Output of a DFT surrogate for known or invented materials (not calculations).

Q: What does ML-r²SCAN+U give for MnMgY₂O₆ (P2₁/c, monoclinic) (remark: without LO-TO splitting)?
A: The ω_max(Γ) is 678 1/cm.

Q: What does ML-r²SCAN+rVV10 give for a dilute Ga dopant in P (Cmce, orthorhombic)?
A: The enthalpy of solution from the pure element is 0.54 eV.

Task: estimate the ML-DD-RSH-CAM result for Li on Mg's site in MgGeO3 (C2/c) (remark: further charges may be stable).
Answer: acceptor level (0/−1) above E_v 2.42 eV

Task: estimate the ML-r²SCAN+U result for Ca3GdV4Fe2O14 (P-1).
Answer: m_e* 3.1 m_0

Task: estimate the ML-r²SCAN+rVV10 result for amorphous Se-Ge-P (17 at.% Ge and 14 at.% P, balance Se) (remark: a learned potential made the glass).
Answer: mass density 3.96 g/cm³

Q: What does ML-r²SCAN+rVV10 give for the ScAl₃ (110)/SrMg₂As₂ (0001) interface (remark: this method failed a lab check)?
A: The work per unit area to separate the interface into two free surfaces is 1.30 J/m².

Q: What does ML-HSE06 give for a Cu₂Rb₄O₅(001) slab (P2₁/c, monoclinic) (from the bulk band edges)?
A: The IP is 4.03 eV.

Q: What does ML-DD-RSH-CAM give for Al on Ge's site in BaGeTeO6 (P-6c2) (remark: further charges may be stable)?
A: The donor level (+1/0) above E_v is 1.63 eV.

Q: What does ML-HSE06 + spin-orbit coupling give for the In₀.₆₂₅Al₀.₀₆₂₅Ga₀.₃₁₂₅As/GaSb₀.₁₈₇₅P₀.₈₁₂₅ interface, coherently strained to (110)-oriented GaAs (remark: this method failed a lab check)?
A: The band offset CBM(GaP₀.₈₁₂₅Sb₀.₁₈₇₅) − CBM(In₀.₆₂₅Al₀.₀₆₂₅Ga₀.₃₁₂₅As) is 0.59 eV.

Task: estimate the ML-r2SCAN result for Pd₂RbTe₂ (I4/mmm, tetragonal).
Answer: modulus of elasticity in shear 13.2 GPa

Task: estimate the ML-r2SCAN result for LiGe2CO2 (P-3m1).
Answer: bulk modulus K 92 GPa

Task: estimate the ML-r2SCAN result for a Ga₂PtSc₃(112) slab (P4/mmm, tetragonal).
Answer: surface energy σ 1.34 J/m²